Estimates, from a fitted model

For each compound: ML-estimated band gap [electronvolts]; ML-estimated ΔH_f [eV per atom]; ML-estimated modulus of elasticity [GPa]; ML-estimated thermal conductivity [W/(m K)]; ML-estimated static dielectric constant
Mg2 S2 Se2 Si1 | 3.44 -1.24 70 1.74 9.2
As1 Cs3 Se11 Ta2 | 1.48 -0.83 22.4 0.53 10.0
KAl0.2Te1.8O6 | 1.94 -1.46 114 2.97 12.2
potassium beryllium antimonide KBeSb | 1.39 -0.32 54 8.6 10.4
Tb0.96Dy0.04PO4 [P21/c] | 8.02 -3.42 159 5.1 8.9
Ge4 Nd1 P4 | 0.73 -0.43 98 2.67 22.8
As1 Cs1 O3 | 5.04 -1.79 28.2 1.71 6.9
NaLaTe0.6S1.4 | 2.89 -1.94 55 1.68 13.8
strontium praseodymium chromium oxide SrPrCrO4 | 3.01 -3.16 203 2.84 18.7
gallium copper sulfide Ga1.2Cu0.8S2.3 | 2.28 -0.79 89 4.22 9.7
Na2Ag0.5K0.5Sb | 1.16 -0.45 32.8 0.99 14.1
LiHgSBr0.9Cl0.1 [Pmma] | 2.86 -0.93 26.4 0.59 12.1
K2La2Ga0.9Sb2S8.1 | 2.42 -1.38 41.8 0.77 16.5
Cr1 Nb2 O11 P2 | 2.59 -2.66 135 2.79 9.9
KTbO2 [R-3m] | 5.45 -3.05 132 4.72 12.5
Zn0.3TePb0.7 | 0.65 -0.40 44.4 0.72 61
sodium molybdenum vanadium oxide NaMo3V3O16 | 1.67 -2.18 78 1.95 11.9
Br2 Cl2 Cu1 K2 | 1.84 -1.54 19.0 1.03 5.9
strontium thioaluminate (SrAl2S4) [Cccm] | 4.98 -1.73 62 2.42 8.5
calcium manganese tin nitride CaMn0.75Sn0.25N2 | 1.10 -0.82 180 5.7 17.8
Tl2CrGaO4 | 2.13 -1.66 72 2.13 17.2
dysprosium samarium niobium oxide Dy0.4Sm0.6NbO4 | 4.68 -3.40 153 2.41 19.2
Ag1 Cu4 H2 Mn2 O18 P4 | 2.14 -1.82 92 2.34 8.9
potassium dysprosium tin oxide K2Dy2Sn3O10 | 4.09 -2.59 192 3.37 15.8
Cs2PtN2 | 1.20 -0.26 31.0 1.79 9.8
zinc silver rhodium selenide Zn2AgRhSe4 | 1.00 -0.52 58 1.16 12.3
Si0.25Ge0.75C | 2.69 0.02 368 138 10.1
Sb2Se2.39S0.61 | 1.20 -0.26 36.3 0.88 86
Hg1 Rb2 Si1 Te4 | 1.40 -0.64 20.9 0.472 10.2
Fe4P2O11 | 2.16 -2.05 178 7.4 14.5
Zn0.9Ga0.1P0.09S0.91 | 2.88 -0.97 89 4.43 9.1
Cd3S2IBr0.15Cl0.85 | 2.70 -0.84 34.1 0.68 11.0